Estimates for ideal, clean interfaces

Pm-3m Ni3Si(111) on Pm-3m MgAg(111) | surrogate r2SCAN+rVV10 | W_sep 2.62 J/m^2
hexagonal WC(11-20)/monoclinic BiO2(100) interface | surrogate r2SCAN+rVV10 (remark: this method failed a lab check: work of separation) | W_sep 3.85 J/m^2
B2 TiRe(100)/β-Mo2N(001) interface | surrogate r2SCAN+rVV10 | W_sep 6.56 J/m^2
cubic YP(100)/hexagonal Ru(0001) interface | surrogate r2SCAN+rVV10 | W_sep 2.65 J/m^2